crystal & space group & case & functional & remark & ε(-/0) − E$_v$ [eV] \\
\hline
K$_5$La$_4$Si$_4$O$_{16}$F & I$\bar{4}$, tetragonal & missing La atom & ML-HSE06 & further charges may be stable & 1.20 \\